Values estimated by a neural network for possibly hypothetical materials (not simulated directly):

[ML-r2SCAN+U on a learned potential's paths] Cd2 Mn1 O8 P2 (C2/c), cadmium diffusing interstitially, ion charge: 2, path: the easiest: diffusion energy barrier = 0.5 eV
[ML-r2SCAN on a learned potential's paths] N2 Zn1 Zr1 (I4₁/amd), zirconium diffusing interstitially, ion charge: 2, path: the easiest: diffusion energy barrier = 1.4 eV